Machine-learning estimates, not calculations

At the surrogate HSE06 hybrid DFT level, the fluorine-hafnium pair (F_C–Hf_C) in 4H-SiC (P63mc) shows a binding energy (positive if they attract) (F_C(0) + Hf_C(0) → F_C–Hf_C(0)) of 1.93 eV.